Estimates for ideal, clean interfaces

Task: estimate the surrogate r2SCAN+rVV10 result for an orthorhombic ScGe$_2$(010)/tetragonal NbAs(001) stack.
Answer: work of separation 4.1 J/m²

Task: estimate the surrogate r2SCAN+rVV10 result for a hexagonal Ru(10-10)/hexagonal AlB$_2$(0001) stack.
Answer: work of separation 5 J/m²

Q: What does surrogate r2SCAN+rVV10 give for a monoclinic MoTe$_2$(001)/orthorhombic CsS(101) stack (remark: this method failed a lab check: work of separation)?
A: The work of separation is 0.3 J/m².

Q: What does surrogate r2SCAN+rVV10 give for a cubic PbSe(111)/tetragonal PbTiO$_3$(100) stack?
A: The work of separation is 0.7 J/m².

Q: What does surrogate r2SCAN+rVV10 give for a cubic CsAu(110)/cubic GeTe(111) stack?
A: The work of separation is 0.7 J/m².

Q: What does surrogate r2SCAN+rVV10 give for Pm-3m Ni3Ge(111) on P-3m1 SrMg2Bi2(10-11) (remark: this method failed a lab check: work of separation)?
A: The work of separation is 1.5 J/m².

Q: What does surrogate r2SCAN+rVV10 give for Au(111) on MgF2(100) (rutile structure) (remark: this method failed a lab check: a work of adhesion's change between two substrates)?
A: The work of separation is 0.4 J/m².

Task: estimate the surrogate r2SCAN+rVV10 result for Fm-3m Li2O(111) on C2/c SrGa4O7(100).
Answer: work of separation 2.2 J/m²

Q: What does surrogate r2SCAN+rVV10 give for a tetragonal YSi$_2$(001)/cubic ScPdSb(100) stack (remark: this method failed a lab check: work of separation)?
A: The work of separation is 2 J/m².

Q: What does surrogate r2SCAN+rVV10 give for Fm-3m ThN(100) on Pm-3m Fe4N(100)?
A: The work of separation is 3.3 J/m².

Task: estimate the surrogate r2SCAN+rVV10 result for a body-centered cubic Mo(110)/B2 TmTl(110) stack.
Answer: work of separation 3.1 J/m²

Q: What does surrogate r2SCAN+rVV10 give for a hexagonal AuSn(10-11)/α-V$_3$S(100) stack?
A: The work of separation is 2.5 J/m².

Task: estimate the surrogate r2SCAN+rVV10 result for a hexagonal TaB$_2$(10-11)/tetragonal KInTe$_2$(110) stack (remark: this method failed a lab check: work of separation).
Answer: work of separation 1.1 J/m²

Q: What does surrogate r2SCAN+rVV10 give for a rutile-type IrO$_2$(110)/tetragonal YB$_4$(001) stack?
A: The work of separation is 4.9 J/m².

Q: What does surrogate r2SCAN+rVV10 give for Pm-3m LaCd(100) on R-3m CaCN2(01-12) (remark: this method failed a lab check: work of separation)?
A: The work of separation is 0.8 J/m².

Q: What does surrogate r2SCAN+rVV10 give for a tetragonal NbP(101)/orthorhombic GeSe(100) stack (remark: this method failed a lab check: work of separation)?
A: The work of separation is 1.3 J/m².

Task: estimate the surrogate r2SCAN+rVV10 result for Au(111) on LaB6(111) (calcium hexaboride structure) (remark: this method has passed no lab check, and failed one on pairs that react).
Answer: work of separation 1.4 J/m²

Q: What does surrogate r2SCAN+rVV10 give for a cubic NdB$_6$(111)/rhombohedral MoS$_2$(0001) stack (remark: this method failed a lab check: work of separation)?
A: The work of separation is 0.5 J/m².

Task: estimate the surrogate r2SCAN+rVV10 result for a hexagonal La(0001)/trigonal MgI$_2$(01-11) stack (remark: this method failed a lab check: work of separation).
Answer: work of separation 0.8 J/m²

Task: estimate the surrogate r2SCAN+rVV10 result for a hexagonal WN(0001)/hexagonal MoTe$_2$(0001) stack (remark: this method failed a lab check: work of separation).
Answer: work of separation 1.7 J/m²

Task: estimate the surrogate r2SCAN+rVV10 result for a hexagonal NbN(10-10)/orthorhombic FeSe$_2$(010) stack (remark: this method failed a lab check: work of separation).
Answer: work of separation 0.5 J/m²

Q: What does surrogate r2SCAN+rVV10 give for Im-3m Li(100) on P63/mmc Ti(10-10)?
A: The work of separation is 1.9 J/m².

Task: estimate the surrogate r2SCAN+rVV10 result for a rhombohedral PtTe(0001)/trigonal CaSb$_2$O$_6$(11-20) stack (remark: this method failed a lab check: work of separation).
Answer: work of separation 0.4 J/m²

Q: What does surrogate r2SCAN+rVV10 give for an orthorhombic Pd$_7$Se$_4$(100)/rhombohedral Ga$_2$O$_3$(01-12) stack (remark: this method failed a lab check: work of separation)?
A: The work of separation is 1.2 J/m².